Machine-learning estimates, not calculations

ML-predicted r2SCAN+rVV10 predicts that sodium(100) [Im-3m]/Ti2AlN(0001) [P63/mmc] has a W_sep of 1.44 J/m^2.

ML-predicted r2SCAN+rVV10 predicts that cobalt distannide (110) [I4/mcm]/potassium chloride (100) [Fm-3m] (remark: this method failed a lab check: work of separation) has a W_sep of 0.35 J/m^2.

ML-predicted r2SCAN+rVV10 gives Cmcm AgCuS(010) on Pnma LaYO3(100) a W_sep of 0.77 J/m^2.

ML-predicted r2SCAN+rVV10 predicts that Pm-3m ErMg(111) on P-31c Ti6O(10-10) has a W_sep of 3.17 J/m^2.